At the ML-r2SCAN level, Rh2CuGe in Fm-3m shows a Drude plasma energy ħΩ_p of 5.21 eV. At the ML-r2SCAN level, Gd3GeCl3 in I4132 shows a Drude plasma energy ħΩ_p of 1.49 eV. According to ML-r²SCAN+rVV10, La8As5 in C2/m has a Drude plasma energy ħΩ_p of 1.59 eV. According to ML-r2SCAN, BaAl2VNiGe4 in I4/mmm has a Drude plasma energy ħΩ_p of 2.93 eV. At the ML-r2SCAN level, Ni4Pd4Au in No. 139 shows a Drude plasma energy ħΩ_p of 5.62 eV. According to ML-r²SCAN, from the Fermi surface, Yb2Au in No. 62 has an average Drude plasma frequency of 2.15 eV. At the ML-r²SCAN+U+rVV10 level, Pu3Bi3Br6Cl4F4 in No. 220 shows a Drude plasma energy ħΩ_p of 0.32 eV. According to ML-r2SCAN, Zr3Zn21Fe10Co5 in P-3m1 has a Drude plasma energy ħΩ_p of 2.83 eV. According to ML-r2SCAN, SrCu3Zn2 in No. 191 has a Drude plasma energy ħΩ_p of 6.20 eV. According to ML-r2SCAN, Au6Zn2Bi in No. 12 has a Drude plasma energy ħΩ_p of 5.72 eV. According to ML-r2SCAN, AlPd4Ag in Pmmm has a Drude plasma energy ħΩ_p of 5.30 eV. According to ML-r2SCAN, YCoCu2 in No. 166 has a Drude plasma energy ħΩ_p of 2.88 eV. At the ML-r2SCAN level, Ca6Sc3Zn3In2 in No. 31 shows a Drude plasma energy ħΩ_p of 1.60 eV. According to ML-r2SCAN, Sc6IrGa5 in No. 65 has a Drude plasma energy ħΩ_p of 2.52 eV. According to ML-r2SCAN, Al5V9Fe6Co2Ni3 in Pmn21 has a Drude plasma energy ħΩ_p of 1.75 eV. According to ML-r2SCAN, EuCuSn2 in No. 63 has a Drude plasma energy ħΩ_p of 3.27 eV. According to ML-r2SCAN, LuGaRu5Pt7 in No. 216 has a Drude plasma energy ħΩ_p of 3.14 eV. According to ML-r2SCAN, Pt3In2Ga2 in C2/m has a Drude plasma energy ħΩ_p of 5.78 eV. According to ML-r2SCAN, Sr10Yb4AgPdPt4 in No. 164 has a Drude plasma energy ħΩ_p of 1.68 eV. At the ML-r2SCAN level, Sc2Ir5AlGe2 in P4/mbm shows a Drude plasma energy ħΩ_p of 4.08 eV. At the ML-r2SCAN level, La14Zn2Ru3Rh4 in No. 1 shows a Drude plasma energy ħΩ_p of 1.53 eV. At the ML-r2SCAN level, CaTi2In5Sn2GeSe2 in No. 26 shows a Drude plasma energy ħΩ_p of 2.79 eV. At the ML-r2SCAN level, V4Cr3Li in No. 123 shows a Drude plasma energy ħΩ_p of 3.52 eV. At the ML-r2SCAN level, Pd6CoSn2 in No. 225 shows a Drude plasma energy ħΩ_p of 3.60 eV.